Approximate values: calculated results with some random noise added.

The relative energy E$_{rel}$ on a lattice site in the 1st atomic plane of Ge (main interface site taken as zero) for Pb in place of Ge at the interface of GaAs on Ge(001) (1.55×10¹⁴ per cm²), according to approximate HSE, is 0.0 eV.
Applied to Ge substituting for Ga or In at the In$_{0.5}$Ga$_{0.5}$As/InP(001) interface (1.43×10¹⁴ cm⁻²), approximate r²SCAN gives the energy at the In site in bulk InP relative to the main interface site as 0.19 eV.
The short answer is that the approximate r²SCAN energy at the Al site in bulk In$_{0.5}$Al$_{0.5}$P relative to the main interface site for Cd in place of Al, Ga or In at the interface of In0.5Al0.5P on In0.5Ga0.5P(001) (1.55×10¹⁴ per cm²) is 0.15 eV.
Density functional theory with approximate HSE puts the relative energy E$_{rel}$ on a lattice site in the 1st atomic plane of Ge (main interface site taken as zero) for the Ge/Si(111) heterojunction with F incorporated interstitially at the interface (1.95×10¹⁴ cm⁻²) (remark: another sort of site lies lower) at -0.2 eV.
The energy at the Al site in the second atomic layer of Al$_{0.25}$Ga$_{0.75}$As relative to the main interface site that approximate r²SCAN assigns to Mn substituting for Al or Ga at the Al$_{0.25}$Ga$_{0.75}$As/GaAs(001) interface (1.56×10¹⁴ cm⁻²) is about -0.01 eV.
For the energy for Ge-site substitution in the third atomic layer of Ge with respect to the main interfacial site of C substituting for Ge at the interface between GaAs and the Ge(001) substrate (1.55×10¹⁴ cm⁻²), approximate r²SCAN yields about 0.40 eV.
The predicted E$_{rel}$ of an interstitial in the In$_{0.5}$Ga$_{0.5}$P interior vs. the main interface site for In$_{0.5}$Al$_{0.5}$P on In$_{0.5}$Ga$_{0.5}$P(001) with Cu incorporated interstitially at the interface (1.55×10¹⁴ cm⁻²), using approximate r²SCAN, is 0.13 eV.
Applied to Li as an interstitial at the interface of GaAs on Ge(001) (1.55×10¹⁴ per cm²), approximate r²SCAN gives the E(interstitial in Ge interior) − E(main interface site) as about 0.07 eV.
If you need the energy at the As site in bulk GaAs relative to the main interface site for the Se-on-As substitutional defect at the interface of Al$_{0.5}$Ga$_{0.5}$As on (001)-oriented GaAs (1.56×10¹⁴ cm⁻²), approximate HSE gives about 0.1 eV.
Approximate r²SCAN | beryllium substituted for germanium or silicon at the interface of Si$_{0.75}$Ge$_{0.25}$ grown on Si(110) (1.19×10¹⁴ cm⁻²) (remark: the alloy is an ordered stand-in) | relative energy when substituting for Si in the 5th Si atomic layer (main interface site = 0) | 0.2 eV
Within the approximate r²SCAN approximation, the energy at the Ga site in bulk In$_{0.25}$Ga$_{0.75}$N relative to the main interface site for Al in place of Ga or In at the interface of In0.25Ga0.75N on GaN(0001) (2.85×10¹⁴ per cm²) takes the value about 0.0 eV.
